Surrogate-model predictions

1. HfO2 (Pca21), interstitial O atom and one La atom in place of a host Hf atom side by side: ML-HSE06 (remark: shallow levels aren't counted) transition level below conduction band (+1/-1) 4.88 eV